Surrogate-model predictions

Crystal; Theory; Remark; Result
PdTe₂ (0001)/MgCu₂ (100) interface; ML-estimated r2SCAN+rVV10; -; work per unit area to separate the interface into two free surfaces 1.73 J m-2
Pm-3n Cr3Si(111) on I-42d AgGaTe2(103); ML-estimated r2SCAN+rVV10; this method failed a lab check: work of separation; work per unit area to separate the interface into two free surfaces 2.5 J m-2
Re (0001)/B₂O₃ (011̄1) interface; ML-estimated r2SCAN+rVV10; this method failed a lab check: a work of adhesion's change between two substrates; reversible work per unit area to separate the interface into two free surfaces 0.59 J m-2
Ti₄O₅ (100)/TlErS₂ (0001) interface; ML-estimated r2SCAN+rVV10; this method failed a lab check: work of separation; work per unit area to separate the interface into two free surfaces 1.23 J m-2
Sn (101)/TaON (100) interface; ML-estimated r2SCAN+rVV10; this method failed a lab check: work of separation; work per unit area to separate the interface into two free surfaces 0.7 J m-2
Al (111)/Mo₃Ge (100) interface; ML-estimated r2SCAN+rVV10; -; work per unit area to separate the interface into two free surfaces 3.87 J m-2
NdS (100)/ZnGa₂Se₄ (001) interface; ML-estimated r2SCAN+rVV10; this method failed a lab check: work of separation; work per unit area to separate the interface into two free surfaces 1.47 J m-2
TaB₂ (101̄2)/α-W (100) interface; ML-estimated r2SCAN+rVV10; -; work per unit area to separate the interface into two free surfaces 6.4 J m-2